Neural-network predictions for possibly hypothetical materials (not first-principles results)

Within ML-DFT-r2SCAN, V3Ta on amorphous HfO2 with 2 O/nm² between them (remark: a learned potential made the glass; this method failed a lab check) is found to have an effective work function of 3.8 eV.
Within ML-DFT-r2SCAN, crystalline Zr3ScN4 deposited on a-HfO2, interfacial oxygen 4.5 nm⁻² (remark: a learned potential made the glass; this method failed a lab check) is found to have an effective work function of 4.2 eV.
Within ML-DFT-r2SCAN, TaSi deposited on a-ZrO2 (remark: a learned potential made the glass; this method failed a lab check) is found to have an effective work function of 4.1 eV.
Within ML-DFT-r2SCAN, MgIn on amorphous SiO2 (remark: a learned potential made the glass; this method failed a lab check) is found to have an effective work function of 3.6 eV.
Si3Ba on amorphous HfSiO4 was studied in ML-DFT-r2SCAN (remark: a learned potential made the glass; this method failed a lab check), where its effective work function equals 3.6 eV.
Within ML-DFT-r2SCAN, largely disordered NiSr deposited on a-HfSiO4 (remark: a learned potential made the glass; this method failed a lab check) is found to have an effective work function of 3.6 eV.
IrBa on amorphous Al2O3 was studied in ML-DFT-r2SCAN (remark: a learned potential made the glass; this method failed a lab check), where its effective work function equals 3.3 eV.
Rh3Ga on amorphous SiO2 was studied in ML-DFT-r2SCAN (remark: a learned potential made the glass; this method failed a lab check), where its effective work function equals 4.6 eV.
Sn3Ta deposited on a-HfO2 was studied in ML-DFT-r2SCAN (remark: a learned potential made the glass; this method failed a lab check), where its effective work function equals 4.3 eV.
Within ML-DFT-r2SCAN, Ru3Zr on amorphous HfSiO4 (remark: a learned potential made the glass; this method failed a lab check) is found to have an effective work function of 4.3 eV.
Ru3Al deposited on a-ZrO2 was studied in ML-DFT-r2SCAN (remark: a learned potential made the glass; this method failed a lab check), where its effective work function equals 4.3 eV.
Within ML-DFT-r2SCAN, crystalline MoNbC2 deposited on a-HfSiO4 (remark: a learned potential made the glass; this method failed a lab check) is found to have an effective work function of 4.5 eV.
Within ML-DFT-r2SCAN, crystalline CuTa deposited on a-ZrO2, interfacial oxygen 7 nm⁻² (remark: a learned potential made the glass; this method failed a lab check) is found to have an effective work function of 4.1 eV.
largely disordered LuW deposited on a-HfO2 was studied in ML-DFT-r2SCAN (remark: a learned potential made the glass; this method failed a lab check), where its effective work function equals 3.4 eV.
crystalline Ta3NbC4 deposited on a-HfSiO4, interfacial oxygen 4.5 nm⁻² was studied in ML-DFT-r2SCAN (remark: a learned potential made the glass; this method failed a lab check), where its effective work function equals 4.4 eV.
Ru3Rh on amorphous HfSiO4 with 2 O/nm² between them was studied in ML-DFT-r2SCAN (remark: a learned potential made the glass; this method failed a lab check), where its effective work function equals 5.0 eV.
Within ML-DFT-r2SCAN, Nb3La deposited on a-HfSiO4 (remark: a learned potential made the glass; this method failed a lab check) is found to have an effective work function of 3.7 eV.
Within ML-DFT-r2SCAN, PdTi deposited on a-Al2O3, interfacial oxygen 2 nm⁻² (remark: a learned potential made the glass; this method failed a lab check) is found to have an effective work function of 4.1 eV.
Within ML-DFT-r2SCAN, Nb3Zr deposited on a-HfO2 (remark: a learned potential made the glass; this method failed a lab check) is found to have an effective work function of 3.6 eV.
Within ML-DFT-r2SCAN, Ca3Ru on amorphous HfSiO4 (remark: a learned potential made the glass; this method failed a lab check) is found to have an effective work function of 3.7 eV.
Within ML-DFT-r2SCAN, Ir3Cd deposited on a-SiO2 (remark: a learned potential made the glass; this method failed a lab check) is found to have an effective work function of 4.0 eV.
TaV deposited on a-HfSiO4 was studied in ML-DFT-r2SCAN (remark: a learned potential made the glass; this method failed a lab check), where its effective work function equals 4.1 eV.
BaCd deposited on a-HfSiO4 was studied in ML-DFT-r2SCAN (remark: a learned potential made the glass; this method failed a lab check), where its effective work function equals 3.6 eV.
crystalline Ir3V on amorphous HfO2 was studied in ML-DFT-r2SCAN (remark: a learned potential made the glass; this method failed a lab check), where its effective work function equals 4.7 eV.